In place of calculations or measurements, all entries below give a machine-learned model's estimate of what the named method would yield. Some random noise has been added.

ML-estimated DFT (r2SCAN) puts the work of separation (relaxed, with the impurity staying on whichever surface gives the lower energy) for Os(0001)/ε-TaN-structured TaN(10-11) with phosphorus impurities at 1.8e14 cm⁻² between film and substrate (remark: not checked against measurements) at 2.3 J m⁻².
The value we adopt for the ML-estimated DFT (r2SCAN) dopant segregation energy (positive if the dopant prefers the semiconductor interior to every interface site) of a substitutional antimony atom located at the Si(100)/TiRu (relaxed from COD 1537946) boundary (remark: an idealized interface) is -0.68 eV.
The value we adopt for the ML-estimated hybrid DFT (HSE06) binding energy (isolated defects minus complex) for neutral defects of a complex of the lithium interstitial and gallium-site sodium in gallium nitride (GaN) is about 2.99 eV.
Based on ML-estimated r²SCAN+rVV10, the work of separation (relaxed, with the impurity staying on whichever surface gives the lower energy) for the Ag(111)/Ta-terminated tungsten carbide-structured TaN(10-11) stack with a sheet density of 8.9e14 hydrogen atoms per cm² between the layers (remark: this method has passed no lab check, and failed one on pairs that react) is estimated at 1.2 J m⁻².
System: the N_Si substitutional defect at the interface between Pd and Si(110) (remark: an idealized interface); functional: ML-estimated DFT (r2SCAN); interface segregation energy (lowest-energy interface site minus semiconductor bulk site): -2.6 eV.
The value we adopt for the ML-estimated r²SCAN+rVV10 film-substrate work of separation (including relaxation, with the impurity remaining on the surface where it is more stable) of a film of Zn(0001) on SrMoO4(001) with carbon at an areal density of 11.5 nm^-2 at the interface (remark: this method failed a lab check: a work of adhesion's change between two substrates) is about 0.3 J m⁻².
Modelling the Ag(111)-on-LaInO3(010) interface carrying oxygen at a dose of 1.0e15 cm^-2 (remark: this method failed a lab check: a work of adhesion's change between two substrates) with ML-estimated r²SCAN+rVV10, one finds that the work of separation (relaxed separated slabs minus the joined interface, per unit area, with the impurity on its preferred side) is 1.5 J m⁻².
